A fitted model's guesses for possibly hypothetical materials (not calculations):

Calculations on the MgSe0.75Te0.25/AlAs0.1875Sb0.8125 interface, strained to ZnTe (001) with ML-HSE06 + spin-orbit coupling (remark: this method failed a lab check) yield a hole barrier from the first layer into the second of -1.62 eV.
Calculations on InP/ZnSe on InP(110) with ML-HSE06 + spin-orbit coupling (remark: this method failed a lab check) yield a hole barrier from the first layer into the second of 0.33 eV.
With ML-HSE06 + spin-orbit coupling, we obtain for In0.5Al0.375Ga0.125As/Hg0.0625Cd0.9375S on GaSb(001) (remark: this method failed a lab check) a hole barrier from the first layer into the second of 1.05 eV.
With ML-HSE06 + spin-orbit coupling, we obtain for the GaAs0.375P0.625/GaAs0.5Sb0.5 interface, strained to GaAs (001) (remark: this method failed a lab check) a hole barrier from the first layer into the second of -0.81 eV.
With ML-HSE06 + spin-orbit coupling, we obtain for the In0.125Al0.875P/In0.4375Ga0.5625As0.8125P0.1875 interface, strained to GaAs (001) (remark: this method failed a lab check) a hole barrier from the first layer into the second of -0.91 eV.
Calculations on the GaAs0.4375Sb0.5625/In0.625Al0.3125Ga0.0625As interface, strained to In0.25Al0.75Sb (001) with ML-HSE06 + spin-orbit coupling (remark: this method failed a lab check) yield a hole barrier from the first layer into the second of 0.47 eV.
With ML-HSE06 + spin-orbit coupling, we obtain for the Si0.75Ge0.25/Si0.375Ge0.625 interface, strained to Si0.71875Ge0.28125 (001) (remark: this method failed a lab check) a hole barrier from the first layer into the second of -0.38 eV.
With ML-HSE06 + spin-orbit coupling, we obtain for In0.625Al0.1875Ga0.1875As/In0.375Ga0.625As on InP(001) (remark: this method failed a lab check) a hole barrier from the first layer into the second of -0.13 eV.
Calculations on the Al0.625Ga0.375As/Al0.5625Ga0.4375As interface, strained to In0.125Al0.875As (001) with ML-HSE06 + spin-orbit coupling (remark: this method failed a lab check) yield a hole barrier from the first layer into the second of -0.04 eV.
Calculations on the Si/Si0.78125Ge0.21875 interface, strained to Si0.375Ge0.625 (001) with ML-HSE06 + spin-orbit coupling (remark: this method failed a lab check) yield a hole barrier from the first layer into the second of -0.10 eV.
Calculations on the Hg0.3125Zn0.4375Mg0.25S/AlAs interface, strained to In0.5625Ga0.4375P (110) with ML-HSE06 + spin-orbit coupling (remark: this method failed a lab check) yield a hole barrier from the first layer into the second of -0.96 eV.
Calculations on InP/Hg0.25Cd0.75S0.8125Te0.1875 on InP(001) with ML-HSE06 + spin-orbit coupling (remark: this method failed a lab check) yield a hole barrier from the first layer into the second of 0.15 eV.
With ML-HSE06 + spin-orbit coupling, we obtain for the Si0.5625Ge0.4375/Si0.71875Ge0.28125 interface, strained to Si (110) (remark: this method failed a lab check) a hole barrier from the first layer into the second of 0.17 eV.
With ML-HSE06 + spin-orbit coupling, we obtain for the In0.5Al0.5As/Al0.75Ga0.25Sb interface, strained to InP (001) (remark: this method failed a lab check) a hole barrier from the first layer into the second of -0.86 eV.
With ML-HSE06 + spin-orbit coupling, we obtain for the ZnO/In0.25Al0.75N interface, strained to GaN (10−10) (remark: this method failed a lab check) a hole barrier from the first layer into the second of 0.28 eV.
Calculations on the In0.25Al0.5Ga0.25As0.625Sb0.375/In0.8125Al0.1875As interface, strained to ZnSe0.1875Te0.8125 (110) with ML-HSE06 + spin-orbit coupling (remark: this method failed a lab check) yield a hole barrier from the first layer into the second of 0.21 eV.
Calculations on the In0.4375Al0.5625As/In0.625Ga0.375As interface, strained to AlAs0.5Sb0.5 (110) with ML-HSE06 + spin-orbit coupling (remark: this method failed a lab check) yield a hole barrier from the first layer into the second of -0.29 eV.
With ML-HSE06 + spin-orbit coupling, we obtain for the In0.6875Ga0.3125As0.6875Sb0.3125/Hg0.1875Cd0.8125S interface, strained to InP (001) (remark: this method failed a lab check) a hole barrier from the first layer into the second of 1.60 eV.
Calculations on Al0.6875Ga0.3125Sb/Al0.1875Ga0.8125As0.125Sb0.875 on InAs(001) with ML-HSE06 + spin-orbit coupling (remark: this method failed a lab check) yield a hole barrier from the first layer into the second of -0.15 eV.
Calculations on the In0.5Ga0.5P/Al0.0625Ga0.9375As0.75P0.25 interface, strained to AlAs (001) with ML-HSE06 + spin-orbit coupling (remark: this method failed a lab check) yield a hole barrier from the first layer into the second of -0.37 eV.
Calculations on AlP/GaAs0.125P0.875 on Si0.25Ge0.75(001) with ML-HSE06 + spin-orbit coupling (remark: this method failed a lab check) yield a hole barrier from the first layer into the second of -0.67 eV.
Calculations on the Si0.46875Ge0.53125/Si0.84375Ge0.15625 interface, strained to GaAs (110) with ML-HSE06 + spin-orbit coupling (remark: this method failed a lab check) yield a hole barrier from the first layer into the second of 0.21 eV.
With ML-HSE06 + spin-orbit coupling, we obtain for the Zn0.1875Cd0.8125S/Zn0.0625Cd0.9375Se interface, strained to Ge (001) (remark: this method failed a lab check) a hole barrier from the first layer into the second of -0.75 eV.
With ML-HSE06 + spin-orbit coupling, we obtain for the In0.125Al0.8125Ga0.0625As0.875Sb0.125/In0.5Al0.5As0.5P0.5 interface, strained to InP (001) (remark: this method failed a lab check) a hole barrier from the first layer into the second of 0.20 eV.
With ML-HSE06 + spin-orbit coupling, we obtain for the In0.4375Ga0.5625As0.5625P0.4375/GaAs interface, strained to GaAs (001) (remark: this method failed a lab check) a hole barrier from the first layer into the second of -0.09 eV.
Calculations on the GaAs/In0.4375Al0.125Ga0.4375P interface, strained to GaP (110) with ML-HSE06 + spin-orbit coupling (remark: this method failed a lab check) yield a hole barrier from the first layer into the second of 0.59 eV.
Calculations on the In0.125Al0.25Ga0.625P/AlAs interface, strained to AlAs0.9375P0.0625 (001) with ML-HSE06 + spin-orbit coupling (remark: this method failed a lab check) yield a hole barrier from the first layer into the second of 0.09 eV.
With ML-HSE06 + spin-orbit coupling, we obtain for the Mg0.0625Zn0.9375O/Mg0.125Cd0.1875Zn0.6875O interface, strained to ZnO (0001) (remark: this method failed a lab check) a hole barrier from the first layer into the second of 0.00 eV.
Calculations on the Hg0.3125Zn0.6875S0.125Se0.875/ZnS0.4375Se0.5625 interface, strained to InP (110) with ML-HSE06 + spin-orbit coupling (remark: this method failed a lab check) yield a hole barrier from the first layer into the second of 0.15 eV.
Calculations on the In0.25Al0.75N/In0.25Al0.375Ga0.375N interface, strained to GaN (0001) with ML-HSE06 + spin-orbit coupling (remark: this method failed a lab check) yield a hole barrier from the first layer into the second of -0.19 eV.
Calculations on the In0.5Ga0.5As/In0.1875Al0.1875Ga0.625As interface, strained to GaAs0.9375P0.0625 (001) with ML-HSE06 + spin-orbit coupling (remark: this method failed a lab check) yield a hole barrier from the first layer into the second of 0.21 eV.
With ML-HSE06 + spin-orbit coupling, we obtain for the AlSb/InAs0.5P0.5 interface, strained to InAs0.8125Sb0.1875 (110) (remark: this method failed a lab check) a hole barrier from the first layer into the second of 0.27 eV.